# Machine-learning estimates for real and hypothetical materials

Calculations on RuO2 on β-Ga2O3(001) with ML-r2SCAN with HSE06 band edges (remark: this method failed a lab check) yield a Schottky barrier height for electrons of 1.6 eV. With ML-r2SCAN with HSE06 band edges, we obtain for AlGaAs2(001) with a La2Sn5 overlayer (remark: this method failed a lab check) a Schottky barrier height for electrons of 0.8 eV. Calculations on AlGaN2(10-10) with a BaSi overlayer with ML-r2SCAN with HSE06 band edges (remark: this method failed a lab check) yield a Schottky barrier height for electrons of 1.7 eV. Calculations on PtGe2 on 3C-SiC(110) with ML-r2SCAN with HSE06 band edges (remark: this method failed a lab check) yield a Schottky barrier height for electrons of 0.7 eV. With ML-r2SCAN with HSE06 band edges, we obtain for β-Ga2O3(001) with a Ru2B3 overlayer (remark: this method failed a lab check) a Schottky barrier height for electrons of 0.4 eV. With ML-r2SCAN with HSE06 band edges, we obtain for 4H-SiC(0001) with a CuSe2 overlayer (remark: this method failed a lab check) a Schottky barrier height for electrons of 0.8 eV. With ML-r2SCAN with HSE06 band edges, we obtain for ZnTe(110) with a ZrNi3 overlayer (remark: this method failed a lab check) a Schottky barrier height for electrons of 0.9 eV. With ML-r2SCAN with HSE06 band edges, we obtain for Ga2AsP(001) with a VPd2 overlayer (remark: this method failed a lab check) a Schottky barrier height for electrons of 1.1 eV.